# Learned estimates of DFT results for real and hypothetical materials (not simulated directly)

[ML-r2SCAN+rVV10 with HSE06 band edges] B-type pentoxide-type Ta2O5(111)–Os(0001) interface: electron barrier = 1.4 eV
[ML-HSEsol] In32Te31SeO16 in Cm: estimated band gap = 1.3 eV